Predictions of a model fitted to DFT for known or invented materials.

We ran ML-HSE06 on a (100) slab of Mg2Si2AsP3 in C2, monoclinic (from the bulk band edges) and found that its ionisation energy is 6.06 eV. We ran ML-HSE06 on a (10-1) slab of Ba5Sb4O10F2 in C2/c, monoclinic (from the bulk band edges) and found that its ionisation energy is 4.71 eV.